A fitted model's guesses for materials that may not exist (not first-principles results).

Crystal; Theory; Unrelaxed interfacial cleavage energy [J/m^2]
PdBi₂–1L-MoTe₂ interface; ML-r2SCAN+rVV10; 0.3